Ga4Ni18Mo3W2 intermetallic [I4/mmm]
functional: ML-DFT (r2SCAN)
bulk elastic modulus: 234 GPa

V6AsP [Pm-3]
functional: ML-DFT (r2SCAN)
bulk elastic modulus: 219 GPa

Hf21MnV2Si9 [C2]
functional: ML-DFT (r2SCAN)
bulk elastic modulus: 139 GPa

Ga4Cu2Be5 [I4/mmm]
functional: ML-DFT (r2SCAN)
bulk elastic modulus: 109 GPa

Hf4TiC4N [Cm]
functional: ML-DFT (r2SCAN)
bulk elastic modulus: 254 GPa

K2ScNpS4 [P2/m]
functional: ML-r²SCAN+rVV10
bulk elastic modulus: 52 GPa

Ba2Zn5Sn3 intermetallic [P-4m2]
functional: ML-DFT (r2SCAN)
bulk elastic modulus: 49.7 GPa

K2LiInF6 [Fm-3m]
functional: ML-DFT (r2SCAN)
bulk elastic modulus: 48.9 GPa